Surrogate-model predictions

According to ML-r²SCAN+rVV10, the c-BN(110)/half-Heusler LiAlGe(110) interface has a work of separation of 0.77 J/m².

At the ML-r²SCAN+rVV10 level, the calcium(111)/molybdenum diboride (01−12) (rhombohedral molybdenum diboride type) interface (remark: this method has passed no lab check, and failed one on pairs that react) shows a work of separation of 2.36 J/m².

At the ML-r²SCAN+rVV10 level, the orthorhombic antimony trisulfide (100)/cubic silicon(110) interface shows a work of separation of 1.18 J/m².

According to ML-r²SCAN+rVV10, the cubic gallium nitride (100)/cubic sodium chloride (100) interface has a work of separation of 0.52 J/m².

According to ML-r²SCAN+rVV10, the C15 ZrW2(111)/cubic ZrRu(111) interface has a work of separation of 4.63 J/m².

At the ML-r²SCAN+rVV10 level, the orthorhombic nickel germanide (001)/rhombohedral strontium nitride iodide (0001) interface (remark: this method failed a lab check: work of separation) shows a work of separation of 0.25 J/m².

According to ML-r²SCAN+rVV10, the cerium(111)/hafnium oxide (−111) (baddeleyite structure) interface (remark: this method failed a lab check: a work of adhesion's change between two substrates) has a work of separation of 1.91 J/m².

According to ML-r²SCAN+rVV10, the hexagonal Ta2AlC(0001)/β-YSF(0001) interface (remark: this method failed a lab check: work of separation) has a work of separation of 1.3 J/m².

According to ML-r²SCAN+rVV10, P4/mmm FeNi(101) on Pm-3m NbO(100) has a work of separation of 3.87 J/m².

At the ML-r²SCAN+rVV10 level, the cubic yttrium phosphide (100)/hexagonal zinc(0001) interface shows a work of separation of 1.06 J/m².

According to ML-r²SCAN+rVV10, the rock-salt indium monotelluride (110)/monoclinic Lu2WO6(001) interface (remark: this method failed a lab check: work of separation) has a work of separation of 0.78 J/m².

At the ML-r²SCAN+rVV10 level, the cubic LuRh2(110)/cubic TiRu(110) interface shows a work of separation of 4.71 J/m².

At the ML-r²SCAN+rVV10 level, the cubic Ba3SnO(100)/bcc sodium(100) interface shows a work of separation of 0.71 J/m².

At the ML-r²SCAN+rVV10 level, the hexagonal Zr3Al3C5(0001)/orthorhombic Ti3B4(001) interface shows a work of separation of 3.51 J/m².

At the ML-r²SCAN+rVV10 level, the cubic rhodium silicide (110)/half-Heusler yttrium platinum antimonide (110) interface (remark: this method failed a lab check: work of separation) shows a work of separation of 2.48 J/m².

At the ML-r²SCAN+rVV10 level, the cubic calcium(100)/cubic cobalt monosilicide (100) interface shows a work of separation of 2.24 J/m².